A fitted model's guesses for possibly hypothetical materials:

* NiCrSeO6 in P42nm: ML-r2SCAN+U effective mass of electrons 3.3 m_0
* Al(111) contact on trigonal GeO₂(101̄1): ML-r2SCAN+rVV10 with HSE06 band edges (remark: this method failed a lab check) n-SBH 0.43 eV
* La₂MgZnS₅(100) surface in Cmc2₁, orthorhombic: ML-r2SCAN *H₂O adsorption energy ΔE from r2SCAN -1.07 eV
* ScTi5 in C2/c: ML-r2SCAN formation energy from the elements 0.08 eV/atom